ML-r2SCAN predicts that amorphous P$_{0.53}$Sn$_{0.31}$In$_{0.16}$O$_{2.19}$ (remark: a learned potential made the glass) has a static dielectric constant of 8.3.
ML-r2SCAN predicts that amorphous Al$_{0.45}$Te$_{0.42}$Ta$_{0.13}$O$_{1.84}$ (remark: a learned potential made the glass) has a static dielectric constant of 13.0.
ML-r2SCAN predicts that amorphous Ta$_{0.57}$Ti$_{0.34}$Bi$_{0.09}$O$_{2.24}$ (remark: a learned potential made the glass) has a static dielectric constant of 23.1.
ML-r2SCAN gives amorphous Si$_{0.68}$N$_{0.24}$O$_{0.08}$ (mass density 2.454 g cm⁻³) (remark: a learned potential made the glass) a static dielectric constant of 13.3.
ML-r2SCAN predicts that amorphous Hf47In39Sn14 oxide (remark: a learned potential made the glass) has a static dielectric constant of 17.3.
ML-r2SCAN predicts that amorphous Sn$_{0.51}$Al$_{0.28}$In$_{0.21}$O$_{1.76}$ (remark: a learned potential made the glass) has a static dielectric constant of 13.5.
ML-r2SCAN predicts that amorphous In43Hf40S17 oxide (remark: a learned potential made the glass) has a static dielectric constant of 14.7.
ML-r2SCAN predicts that amorphous aluminum phosphorus tungsten oxynitride (Al$_{0.49}$P$_{0.43}$W$_{0.08}$O$_{1.621}$N$_{0.286}$) (remark: a learned potential made the glass) has a static dielectric constant of 6.56.
ML-r2SCAN gives amorphous Zr34Ti34Hf19Al13 oxide (remark: a learned potential made the glass) a static dielectric constant of 21.9.
ML-r2SCAN predicts that amorphous B$_{0.47}$H$_{0.31}$N$_{0.13}$Ni$_{0.09}$ (mass density 2.484 g cm⁻³) (remark: a learned potential made the glass) has a static dielectric constant of 11.3.
ML-r2SCAN predicts that amorphous Al55N28C17 at 2.250 g/cm³ (remark: a learned potential made the glass) has a static dielectric constant of 10.3.
ML-r2SCAN predicts that amorphous Al$_{0.51}$Te$_{0.41}$Ta$_{0.08}$O$_{1.78}$ (remark: a learned potential made the glass) has a static dielectric constant of 12.5.
ML-r2SCAN predicts that amorphous Zn$_{0.56}$Sn$_{0.27}$Al$_{0.17}$O$_{1.35}$ (remark: a learned potential made the glass) has a static dielectric constant of 13.1.
ML-r2SCAN gives amorphous silicon tungsten magnesium oxynitride (Si$_{0.77}$W$_{0.16}$Mg$_{0.07}$O$_{0.57}$N$_{1.013}$) (remark: a learned potential made the glass) a static dielectric constant of 9.1.
ML-r2SCAN predicts that amorphous Ge$_{0.5}$Se$_{0.34}$Ga$_{0.16}$ (remark: a learned potential made the glass) has a static dielectric constant of 19.0.
ML-r2SCAN predicts that amorphous Zr68Si32 oxide (remark: a learned potential made the glass) has a static dielectric constant of 15.3.
ML-r2SCAN gives amorphous As38Ge17Te45 (remark: a learned potential made the glass) a static dielectric constant of 20.6.
ML-r2SCAN predicts that amorphous Al2O3-TiO2 (49.3 mol% Al2O3, balance TiO2) (remark: a learned potential made the glass) has a static dielectric constant of 14.1.
ML-r2SCAN gives amorphous Zn59Ba26In15 oxide (remark: a learned potential made the glass) a static dielectric constant of 13.7.
ML-r2SCAN predicts that amorphous As$_{0.55}$Se$_{0.35}$Ge$_{0.1}$ (remark: a learned potential made the glass) has a static dielectric constant of 12.1.
ML-r2SCAN predicts that amorphous Ti46Hf36Al18 oxide (remark: a learned potential made the glass) has a static dielectric constant of 20.8.
ML-r2SCAN predicts that amorphous Ta68Ti32 oxide (remark: a learned potential made the glass) has a static dielectric constant of 21.8.
ML-r2SCAN gives amorphous Ti32Ta24Bi23Nb21 oxide (remark: a learned potential made the glass) a static dielectric constant of 26.4.
ML-r2SCAN predicts that amorphous Se52Ta48 oxide (remark: a learned potential made the glass) has a static dielectric constant of 15.4.